Machine-learning estimates, not calculations

| compound | space group | case | functional | remark | result |
|---|---|---|---|---|---|
| monoclinic ZrO2 | - | nearest-neighbour configuration of Mo substituting for Zr and Ba at a site normally held by Zr | estimated HSE06 | - | binding energy at E_F = the conduction band's bottom -0.25 eV |
| α-Al2O3 | - | complex of Sr at a site normally held by Al and a single Li atom replacing Al at nearest-neighbour separation | ML-estimated HSE06 | - | complex binding energy with E_F at the valence band's top 1.06 eV |
| β-Si3N4 | - | nearest-neighbour pair of K at a site normally held by Si and Mg occupying one Si site | ML-estimated HSE06 | - | binding energy for E_F pinned at the conduction band's bottom -2.14 eV |
| 4H-SiC | P63mc | S in place of one C atom next to a Mn atom at an interstitial site | estimated HSE06 | shallow levels aren't counted | ε(+4/+3) above the valence band maximum 0.03 eV |
| GaAs | F-43m | Ag migration by the interstitial mechanism, zinc-blende, charge +2 | surrogate r2SCAN | - | migration enthalpy 0.38 eV |
| TiO2 | P42/mnm | Ni_Ti–V_Ti complex, q = +2, rutile | surrogate HSE06 | - | migration barrier 1.95 eV |
| InGaZnO4 | - | B interstitial in charge state -1, ordered crystalline | ML-predicted r2SCAN | - | migration enthalpy 1.57 eV |
| rhombohedral LaAlO3 | - | first-neighbour pair formed by Re on the Al sublattice and Hf at a site normally held by Al | ML-estimated HSE06 | shallow levels aren't counted | thermodynamic 0/-1 level above the valence band 5.3 eV |
| monoclinic HfO2 | - | complex of interstitial Be and the Cu interstitial at nearest-neighbour separation | ML-HSE06 | - | binding energy (positive if they attract) (between neutral defects) 0.61 eV |
| TaN | P-6m2 | Mg(N) diffusing via V(N), WC-type | ML-estimated r2SCAN | - | migration enthalpy 4.8 eV |
| Y2O3 | Ia-3 | S(O) diffusing via V(O), q = -2, bixbyite | ML-predicted r2SCAN | - | kinetic barrier to long-range diffusion 3.12 eV |
| rutile SnO2 | - | Hf substituting for Sn and substitutional Ga on the Sn site side by side | ML-HSE06 | - | fixed-charge binding energy for Ga_Sn(-1) + Hf_Sn(0) → Ga_Sn–Hf_Sn(-1) 0.11 eV |
| germanium | - | silicon replacing a germanium atom paired with an extra, interstitial nitrogen atom | ML-predicted HSE06 | - | energy gain upon Si_Ge(0) + N_i(0) → Si_Ge–N_i(0) 0.49 eV |
| fluorite CeO2 | - | first-neighbour pair formed by a single C interstitial and Cl at a site normally held by O | surrogate HSE06 | - | complex binding energy with E_F at mid-gap -0.16 eV |
| wurtzite ZnO | - | Se substituting for O and Ta on the Zn sublattice side by side | ML-predicted HSE06 | - | binding energy, neutral complex from neutral partners 0.11 eV |
| zinc-blende InP | - | nearest-neighbor pair of substitutional Re on the In sublattice and C replacing a P atom | ML-HSE06 | - | binding energy in the neutral charge state 1.5 eV |
| wurtzite GaN | - | one P atom in place of a host N atom in the first coordination shell of an extra Ni atom between lattice sites | surrogate HSE06 | shallow levels aren't counted | distance of the +1/0 level below the conduction band 1.33 eV |
| α-quartz SiO2 | P3221 | As_Si substitutional defect directly beside P occupying one O site | ML-predicted HSE06 | shallow levels aren't counted | ε(0/-2) referenced to the valence band edge 5.93 eV |
| hafnon, HfSiO4 | - | Nb at a site normally held by Si in the first coordination shell of Ga substituting for Si | ML-predicted HSE06 | - | binding energy evaluated at the conduction band's bottom -0.36 eV |
| Ga2O3 | - | Cr in interstitial configuration [+1], β-phase | ML-r2SCAN | - | migration enthalpy 0.34 eV |
| hexagonal La2O3 | - | Zn substituting for La paired with a C atom at an interstitial site | ML-estimated HSE06 | - | binding energy for Zn_La(0) + C_i(+4) → Zn_La–C_i(+4) 1.38 eV |
| GeO2 | - | interstitially diffusing Mo with charge +4, rutile | surrogate HSE06 | - | migration energy 1.68 eV |
| diamond | - | interstitial Co next to interstitial H | surrogate HSE06 | - | binding energy of the +1 complex 0.78 eV |
| HfZrO4 | Pc | Ta at a site normally held by Hf and Fe occupying one Zr site side by side, an ordered alloy | ML-predicted HSE06 | shallow levels aren't counted | ε(-1/-2) above the valence band maximum 4.93 eV |
| sphalerite ZnSe | - | nearest-neighbor pair of a C_i interstitial and substitutional silicon on the zinc sublattice | surrogate HSE06 | - | fixed-charge binding energy (q = +1) 1.58 eV |
| zinc-blende GaP | - | Ba_Ga-Sr_Ga pair | ML-HSE06 | - | energy gain upon Ba_Ga(+1) + Sr_Ga(0) → Ba_Ga–Sr_Ga(+1) 0.66 eV |
| wurtzite AlN | P63mc | As_N-Li_Al complex | surrogate HSE06 | shallow levels aren't counted | ε(0/-1) above the valence band maximum 2.23 eV |
| bixbyite In2O3 | - | complex of Ni substituting for In and a single Cr interstitial at nearest-neighbour separation | ML-HSE06 | - | binding energy (positive if they attract) (Ni_In(-1) + Cr_i(+3) → Ni_In–Cr_i(+2)) 1.94 eV |
| AlAs | - | interstitial Sn carrying total charge 0, zinc-blende | ML-estimated r2SCAN | - | migration barrier 1.08 eV |
| ZrSiO4 | - | -1 state of interstitial N atoms, zircon-type | estimated r2SCAN | - | migration barrier 1.34 eV |
| cubic Sc2O3 | Ia-3 | C_Sc substitution paired with strontium in place of one scandium atom | ML-predicted HSE06 | - | defect-pair binding energy for C_Sc(+2) + Sr_Sc(0) → C_Sc–Sr_Sc(+2) 1.2 eV |
| MgO | Fm-3m | Be_i-Cu_i complex | surrogate HSE06 | - | neutral-state association energy 0.97 eV |